crystal, symmetry, system, theory, remark, trap level Et − Ev (0/−1) [eV]
Ge(SeO3)2, "P2_1/c, no. 14", Al_Ge, ML-HSE06, further charges may be stable, 0.71
yttrium indium oxide Y3InO6, "R-3, no. 148", N_O, ML-HSE06, further charges may be stable, 2.26
lanthanum scandium oxide La3ScO6, "Ia-3, no. 206", V_O, ML-HSE06, further charges may be stable, 4.16
tin sulfide SnS2, "R-3m, no. 166", Pd_Sn, ML-r²SCAN+rVV10 with HSE06 band edges, further charges may be stable, 1.96
titanium platinum tin germanide Ti2Pt2SnGe, "Pm, no. 6", Al_Ge, ML-r²SCAN with HSE06 band edges, further charges may be stable, 0.01
paracelsian-type SrGa2Si2O8, -, Li_Sr, ML-r²SCAN with HSE06 band edges, further charges may be stable, 1.76
calcium copper zinc arsenide Ca3Cu2Zn2As4, "P-3m1, no. 164", C_As, ML-r²SCAN with HSE06 band edges, further charges may be stable, 0.00
BaCa2(SeO3)2F2, "Cmcm, no. 63", V_F, ML-r²SCAN with HSE06 band edges, further charges may be stable, 5.27